- CrCo3Be4O8 in P1, no. 1: ML-r2SCAN+U shear modulus 88 GPa
- Li2NaCuF6 in Fm-3m: ML-r2SCAN+U shear modulus 34.3 GPa
- Zn3AgSc2 in Fmmm, no. 69: ML-DFT (r2SCAN) shear modulus 47.0 GPa
- Ir3Tl2Br9 in C2/m, no. 12: ML-r2SCAN+rVV10 shear modulus 9.0 GPa
- CoSiB in C2/m, no. 12: ML-DFT (r2SCAN) shear modulus 136 GPa
- Cd2AlMg in Cmcm, no. 63: ML-DFT (r2SCAN) shear modulus 22.1 GPa
- Co2Ta11Se8 in Pnnm: ML-DFT (r2SCAN) shear modulus 49 GPa
- Sr8La3Zn7Ga12Pd9 in P-4m2: ML-DFT (r2SCAN) shear modulus 21.3 GPa